| formula | symmetry | method | intraband plasma frequency [eV] |
|---|---|---|---|
| Zn3Ga4Ni3Pd2 | Pmmn | ML-DFT-r2SCAN | 5.85 |
| Au$_2$PtSn$_4$Mn$_4$ | No. 146 | ML-DFT-r2SCAN | 3.31 |